Approximate values from a learned model for materials that may not exist (not first-principles results):

* tetragonal SrCu2O2 (strontium copper oxide) [I4_1/amd, tetragonal], (116) surface: ML-r2SCAN+U E_vac − E_VBM 4.05 eV
* orthorhombic ZnSiAsP [I2_12_12_1, orthorhombic], (102) surface: ML-r2SCAN+rVV10 E_vac − E_VBM 5.48 eV
* monoclinic K3InI6 (potassium indium iodide) [P2_1, monoclinic], (001) surface: ML-r2SCAN+rVV10 E_vac − E_VBM 6.24 eV
* orthorhombic K2MgO2 (potassium magnesium oxide) [Ibam, orthorhombic], (121) surface: ML-r2SCAN+rVV10 E_vac − E_VBM 2.48 eV
* orthorhombic Nd3NS3 [Pnma, orthorhombic], (610) surface: ML-r2SCAN+D4 (remark: 4f levels left out) E_vac − E_VBM 4.94 eV
* tetragonal Mg3BeS4 (magnesium beryllium sulfide) [I-42m, tetragonal], (211) surface: ML-r2SCAN+rVV10 E_vac − E_VBM 6.41 eV
* orthorhombic Ga4SrON4 [Imm2, orthorhombic], (150) surface: ML-r²SCAN E_vac − E_VBM 4.69 eV
* rhombohedral Ca3MgO4 (calcium magnesium oxide) [R-3m, rhombohedral], (01-18) surface: ML-r²SCAN E_vac − E_VBM 4.29 eV
* monoclinic ordered Na0.125Cs0.875YO2 [C2/m, monoclinic], (201) surface: ML-r²SCAN E_vac − E_VBM 2.92 eV
* monoclinic Hg3TeI4 [Cc, monoclinic], (010) surface: ML-r2SCAN+rVV10 E_vac − E_VBM 6.08 eV
* orthorhombic Na6BP3O8 [Imm2, orthorhombic], (010) surface: ML-r2SCAN+rVV10 E_vac − E_VBM 2.61 eV
* monoclinic SiTi2O6 [C2/m, monoclinic], (10-1) surface: ML-r2SCAN+U E_vac − E_VBM 7.57 eV
* monoclinic ScMgCsSe2S [P2_1/m, monoclinic], (012) surface: ML-r²SCAN E_vac − E_VBM 4.84 eV
* hexagonal Na2GeO3 (sodium germanate) [P6_3/mmc, hexagonal], (0001) surface: ML-r²SCAN E_vac − E_VBM 3.88 eV
* orthorhombic Cs2WO4 (cesium tungstate) [Fddd, orthorhombic], (010) surface: ML-r2SCAN+rVV10 E_vac − E_VBM 6.17 eV
* LaCrO3 [R-3c], (01-14) surface: ML-r2SCAN+U E_vac − E_VBM 5.06 eV
* orthorhombic NaSbS [Pnma, orthorhombic], (101) surface: ML-r2SCAN+rVV10 E_vac − E_VBM 3.99 eV
* monoclinic LaIn3Se6 (lanthanum indium selenide) [P2_1/m, monoclinic], (001) surface: ML-r2SCAN+rVV10 E_vac − E_VBM 5.96 eV
* Al2SeS [R3m], (11-20) surface: ML-r2SCAN+rVV10 E_vac − E_VBM 5.62 eV
* hexagonal PbRbIO6 [P6_322, hexagonal], (10-10) surface: ML-r²SCAN E_vac − E_VBM 6.39 eV
* Y2Zn3Cl12 [C2/c], (010) surface: ML-r2SCAN+rVV10 E_vac − E_VBM 7.99 eV
* orthorhombic Li3AsO4 (lithium arsenate) [Pmn2_1, orthorhombic], (120) surface: ML-r2SCAN+rVV10 E_vac − E_VBM 6.55 eV
* orthorhombic BeN2C2 [Pbcn, orthorhombic], (100) surface: ML-r²SCAN E_vac − E_VBM 8.10 eV
* orthorhombic Al8MgCaRaBaO16 [F222, orthorhombic], (011) surface: ML-r²SCAN E_vac − E_VBM 5.38 eV
* Li2PtBr4 [Fmm2], (010) surface: ML-r2SCAN+rVV10 E_vac − E_VBM 6.15 eV
* Be3Al2C3 [R-3m], (01-12) surface: ML-r²SCAN E_vac − E_VBM 3.84 eV
* orthorhombic ZnCu2GeSe2S2 [Pmn2_1, orthorhombic], (010) surface: ML-r²SCAN E_vac − E_VBM 5.02 eV
* monoclinic Gd2Si4CN6 [P2_1/c, monoclinic], (011) surface: ML-r²SCAN E_vac − E_VBM 4.16 eV
* orthorhombic Ca2Se2S [Pnma, orthorhombic], (100) surface: ML-r2SCAN+rVV10 E_vac − E_VBM 4.68 eV
* tetragonal CaI2 (calcium iodide) [P4_2/mnm, tetragonal], (101) surface: ML-r²SCAN E_vac − E_VBM 6.59 eV
* orthorhombic LiGeON [Pca2_1, orthorhombic], (010) surface: ML-r²SCAN E_vac − E_VBM 5.90 eV
* rhombohedral Co2AlRh3O8 (cobalt aluminum rhodium oxide) [R-3m, rhombohedral], (02-21) surface: ML-r2SCAN+rVV10 E_vac − E_VBM 4.74 eV